Machine-learning estimates, not calculations

When CrB(010) on top of Ba3SiO5(001) is calculated with ML-r2SCAN+rVV10 (remark: this method failed a lab check: work of separation), the work of separation W_sep is 1.2 J/m^2.

When I4/mcm Ta2Si(211) on P6422 TaSi2(10-10) is calculated with ML-r2SCAN+rVV10, the work of separation W_sep is 4 J/m^2.

When I4/mcm Ta5Si3(110) on Pm-3m SrTl(111) is calculated with ML-r2SCAN+rVV10, the work of separation W_sep is 2.2 J/m^2.

We ran ML-r2SCAN+rVV10 on Ba(110) on TaN(001) (rock salt structure) (remark: this method has passed no lab check, and failed one on pairs that react) and found that its work of separation W_sep is 1.2 J/m^2.

When P-3m1 MgBr2(0001) on I41/a CaWO4(101) is calculated with ML-r2SCAN+rVV10, the work of separation W_sep is 0.3 J/m^2.

When ThNi2(10-11) on top of MgSe(100) is calculated with ML-r2SCAN+rVV10 (remark: this method failed a lab check: work of separation), the work of separation W_sep is 1.2 J/m^2.

We ran ML-r2SCAN+rVV10 on LaCu2(0001) on top of CdSnAs2(110) (remark: this method failed a lab check: work of separation) and found that its work of separation W_sep is 1.7 J/m^2.

When Fddd TiSi2(111) on Cmcm NiB(010) is calculated with ML-r2SCAN+rVV10, the work of separation W_sep is 2.3 J/m^2.

When SrPd5(0001) on top of Li3Sb(111) is calculated with ML-r2SCAN+rVV10 (remark: this method failed a lab check: work of separation), the work of separation W_sep is 2.1 J/m^2.

We ran ML-r2SCAN+rVV10 on YCu5(10-10) on top of Sr2NI(0001) (remark: this method failed a lab check: work of separation) and found that its work of separation W_sep is 0.6 J/m^2.

We ran ML-r2SCAN+rVV10 on the interface between Ag(001) and polar orthorhombic hafnia-type HfO2(110) (remark: this method failed a lab check: a work of adhesion's change between two substrates) and found that its work of separation W_sep is 1 J/m^2.

When I41/a CaWO4(001) on R-3m SnSb2Te4(0001) is calculated with ML-r2SCAN+rVV10, the work of separation W_sep is 0.3 J/m^2.

When Bi2Ir2O7(111) on top of Cd2GeAs4(100) is calculated with ML-r2SCAN+rVV10 (remark: this method failed a lab check: work of separation), the work of separation W_sep is 1.5 J/m^2.

We ran ML-r2SCAN+rVV10 on the interface between Sr(001) and quartz-type GeO2(0001) (remark: this method failed a lab check: a work of adhesion's change between two substrates) and found that its work of separation W_sep is 2.3 J/m^2.

We ran ML-r2SCAN+rVV10 on Pm-3m NbO(100) on I4mm Pb2ZrTiO6(110) [perovskite (100)] (remark: this method failed a lab check: work of separation) and found that its work of separation W_sep is 3.6 J/m^2.

We ran ML-r2SCAN+rVV10 on TaNi2(001) on top of Cu3Al(100) and found that its work of separation W_sep is 3.8 J/m^2.

We ran ML-r2SCAN+rVV10 on SrPd2(100) on top of Fe3Al(100) and found that its work of separation W_sep is 3.1 J/m^2.

We ran ML-r2SCAN+rVV10 on ScAl3(110) on top of Na(110) and found that its work of separation W_sep is 1 J/m^2.

When NdZn(110) on top of Pt5Se4(001) is calculated with ML-r2SCAN+rVV10, the work of separation W_sep is 2.5 J/m^2.

We ran ML-r2SCAN+rVV10 on P63/mmc Os(10-10) on Ibam Ti6Ge5(010) and found that its work of separation W_sep is 4.8 J/m^2.

We ran ML-r2SCAN+rVV10 on Fd-3m LiGa(100) on Pn-3m Cu2O(111) (remark: this method failed a lab check: work of separation) and found that its work of separation W_sep is 1.8 J/m^2.

When Ni2Si(001) on top of BaAg2(011) is calculated with ML-r2SCAN+rVV10, the work of separation W_sep is 2.1 J/m^2.

We ran ML-r2SCAN+rVV10 on Mg(10-10) on top of Ti2C(100) and found that its work of separation W_sep is 1.8 J/m^2.

When Na2Te(110) on top of SrGd2O4(001) is calculated with ML-r2SCAN+rVV10, the work of separation W_sep is 0.7 J/m^2.